Machine-learning estimates for real and hypothetical materials:

Calculations on an orthorhombic CuSe2(010) contact to tetragonal Sr2ZnN2(001) with ML-r2SCAN+rVV10 with HSE06 band edges (remark: this method failed a lab check) yield a hole Schottky barrier of 0.42 eV.
Calculations on a cubic PdCu3(110) contact to cubic ZnSe(110) with ML-r2SCAN+rVV10 with HSE06 band edges (remark: this method failed a lab check) yield a hole Schottky barrier of 1.34 eV.
Calculations on Fm-3m NiSi2(111) on R-3m CuGaO2(01-12) with ML-r2SCAN+rVV10 with HSE06 band edges (remark: this method failed a lab check) yield a hole Schottky barrier of 1.79 eV.
Calculations on a tetragonal MoSi2(110) contact to hexagonal Li3P(0001) with ML-r2SCAN+rVV10 with HSE06 band edges (remark: this method failed a lab check) yield a hole Schottky barrier of 1.17 eV.
With ML-r2SCAN+rVV10 with HSE06 band edges, we obtain for R-3m Y2C(0001) on P21/c As2Se3(010) (remark: this method failed a lab check) a hole Schottky barrier of 0.92 eV.
With ML-r2SCAN+rVV10 with HSE06 band edges, we obtain for a cubic Li(100) contact to rhombohedral SrZrN2(10-14) (remark: this method failed a lab check) a hole Schottky barrier of 1.37 eV.
Calculations on a tetragonal FePt(001) contact to cubic HoAuSn(110) with ML-r2SCAN+rVV10 with HSE06 band edges (remark: this method failed a lab check; 4f levels left out) yield a hole Schottky barrier of -0.05 eV.
With ML-r2SCAN+rVV10 with HSE06 band edges, we obtain for Pnnm NiSb2(101) on Fm-3m KF(100) (remark: this method failed a lab check) a hole Schottky barrier of 3.45 eV.
Calculations on a hexagonal Mg(10-10) contact to orthorhombic TlF(100) with ML-r2SCAN+rVV10 with HSE06 band edges (remark: this method failed a lab check) yield a hole Schottky barrier of 3.05 eV.
Calculations on a cubic Ta(110) contact to tetragonal Ba2OTe(001) with ML-r2SCAN+rVV10 with HSE06 band edges (remark: this method failed a lab check) yield a hole Schottky barrier of 2.46 eV.
Calculations on a cubic Au(111) contact to rhombohedral ZnSnF6(01-12) with ML-r2SCAN+rVV10 with HSE06 band edges (remark: this method failed a lab check) yield a hole Schottky barrier of 6.02 eV.
Calculations on P41212 Ti5Si4(100) on Cmc21 Ge2ON2(100) with ML-r2SCAN+rVV10 with HSE06 band edges (remark: this method failed a lab check) yield a hole Schottky barrier of 3.10 eV.